ML estimates for real and hypothetical materials.

Task: estimate the ML-r2SCAN meta-GGA result for Al5Ge [Cm].
Answer: least unscreened plasma energy over polarisations 9.23 eV

Q: What does ML-r2SCAN meta-GGA give for Ca2ZnPt3Ga4 [P-4m2]?
A: The least unscreened plasma energy over polarisations is 3.60 eV.

Task: estimate the ML-r2SCAN meta-GGA result for Sc2Mn6V3 [P-6m2].
Answer: least unscreened plasma energy over polarisations 1.72 eV

Task: estimate the ML-r2SCAN+rVV10 result for Bi6GaTe3O2 [C2/m].
Answer: least unscreened plasma energy over polarisations 1.03 eV

Task: estimate the ML-r2SCAN meta-GGA result for Zr2Fe3Co [P63/mmc].
Answer: least unscreened plasma energy over polarisations 2.82 eV

Task: estimate the ML-r2SCAN meta-GGA result for FeNbRu2 [P4/mmm].
Answer: least unscreened plasma energy over polarisations 3.46 eV

Q: What does ML-r2SCAN meta-GGA give for Zr3Li4Ge2 [P-62m]?
A: The least unscreened plasma energy over polarisations is 1.51 eV.

Task: estimate the ML-r2SCAN meta-GGA result for HfZrAg [P4/mmm].
Answer: least unscreened plasma energy over polarisations 2.98 eV

Q: What does ML-r2SCAN meta-GGA give for CaPd3Sn [Cmcm]?
A: The least unscreened plasma energy over polarisations is 3.67 eV.

Q: What does ML-r2SCAN meta-GGA give for Ba5CuAg3Ge4 [I-42m]?
A: The least unscreened plasma energy over polarisations is 0.85 eV.

Q: What does ML-r2SCAN meta-GGA give for Zr4PdSn [I422]?
A: The least unscreened plasma energy over polarisations is 2.27 eV.

Task: estimate the ML-r2SCAN meta-GGA result for SrCuSn [P-6m2].
Answer: least unscreened plasma energy over polarisations 3.09 eV

Task: estimate the ML-r2SCAN meta-GGA result for PtCuGa4 [P4/mmm].
Answer: least unscreened plasma energy over polarisations 7.39 eV

Q: What does ML-r2SCAN meta-GGA give for Ba2La3Si7 [P-62m]?
A: The least unscreened plasma energy over polarisations is 1.11 eV.

Task: estimate the ML-r2SCAN meta-GGA result for SrCu9Si4 [I4/mcm].
Answer: least unscreened plasma energy over polarisations 2.75 eV

Task: estimate the ML-r2SCAN meta-GGA result for LaRuGaN [P4/nmm].
Answer: least unscreened plasma energy over polarisations 2.09 eV